Estimates for ideal, clean interfaces

CoSi₂(110) [Fm3̄m] on top of LaRh(010) [Cmcm] by surrogate r2SCAN+rVV10 -> W_sep 2.39 J/m2
Pnma Ru2Si(001) on I41md NbAs(001) by surrogate r2SCAN+rVV10 -> W_sep 4.62 J/m2